Estimated by a model fitted to DFT

Task: estimate the ML-predicted hybrid DFT (HSE06) result for a Hf(Mg)-Be(Mg) pair in magnesium oxide.
Answer: Eb (Be(Mg)⁰ + Hf(Mg)⁺ → (Be(Mg)–Hf(Mg))⁺, positive means attraction) 0.55 eV